Machine-learning estimates, not calculations

1. hexagonal La2O3 in P-3m1, complex of substitutional Fe on the La site and substitutional C on the La site: estimated HSE06 hybrid DFT association energy for (C_La–Fe_La)′′′′′′′′ formed from C_La′′′′′ + Fe_La′′′ (positive if bound) -0.85 eV
2. MgO in Fm-3m, Al on Mg's site next to interstitial C: surrogate HSE06 hybrid DFT association energy for Fermi level at the valence band maximum (positive if bound) -1.33 eV
3. zinc-blende GaP in F-43m, In on Ga's site next to interstitial Be: ML-estimated HSE06 hybrid DFT association energy for neutral pair from neutral constituents (positive if bound) 0.13 eV
4. diamond cubic Si, complex of a Fe interstitial and a substitutional As dopant: estimated HSE06 hybrid DFT association energy for (As_Si–Fe_i)• formed from As_Si• + Fe_i× (positive if bound) -0.01 eV
5. monoclinic HfO2 in P21/c, Ca on Hf's site next to interstitial N: ML-predicted HSE06 hybrid DFT association energy for (Ca_Hf–N_i)••• formed from Ca_Hf× + N_i••• (positive if bound) 1.04 eV
6. beta-Si3N4, complex of a Si antisite on the N site and substitutional Sc on the Si site: ML-HSE06 hybrid DFT association energy for (Sc_Si–Si_N)• formed from Sc_Si× + Si_N• (positive if bound) 2.1 eV
7. bixbyite In2O3, complex of substitutional Zn on the In site and substitutional Cu on the In site: surrogate HSE06 hybrid DFT association energy for (Cu_In–Zn_In)•• formed from Cu_In• + Zn_In• (positive if bound) 0.44 eV
8. zincblende InP in F-43m, complex of a Li interstitial and a missing In atom: surrogate HSE06 hybrid DFT association energy for (v_In–Li_i)× formed from v_In′ + Li_i• (positive if bound) 0.73 eV
9. zinc-blende GaAs in F-43m, Si on Ga's site next to Ti on Ga's site: ML-estimated HSE06 hybrid DFT association energy for Fermi level in the middle of the gap (positive if bound) 0 eV
10. zincblende SiC, complex of substitutional N on the C site and substitutional Fe on the C site: estimated HSE06 hybrid DFT association energy for (Fe_C–N_C)•• formed from Fe_C• + N_C• (positive if bound) -0.22 eV
11. orthorhombic Si2N2O in Cmc2_1, complex of substitutional Sc on the Si site and substitutional Al on the Si site: surrogate HSE06 hybrid DFT association energy for (Al_Si–Sc_Si)× formed from Al_Si× + Sc_Si× (positive if bound) 0.49 eV
12. alpha-Ge, complex of a substitutional Zn dopant and a substitutional Te dopant: ML-predicted HSE06 hybrid DFT association energy for Fermi level at the conduction band minimum (positive if bound) 1.45 eV
13. cubic CdTe, complex of substitutional Cu on the Cd site and substitutional Cl on the Te site: ML-HSE06 hybrid DFT association energy for Fermi level at the conduction band minimum (positive if bound) 0.51 eV
14. cubic CaF2 in Fm-3m, complex of substitutional Ga on the Ca site and substitutional Ga on the Ca site: ML-predicted HSE06 hybrid DFT association energy for (Ga_Ca–Ga_Ca)•• formed from Ga_Ca• + Ga_Ca• (positive if bound) -0.02 eV
15. theta-Al2O3, complex of a native Al interstitial and substitutional Lu on the Al site: ML-HSE06 hybrid DFT association energy for (Lu_Al–Al_i)•• formed from Lu_Al× + Al_i•• (positive if bound) 0.39 eV
16. tetragonal SrTiO3 in I4/mcm, complex of substitutional C on the Sr site and substitutional Be on the Sr site: ML-HSE06 hybrid DFT association energy for (Be_Sr–C_Sr)′′′ formed from Be_Sr′ + C_Sr′′ (positive if bound) 0.35 eV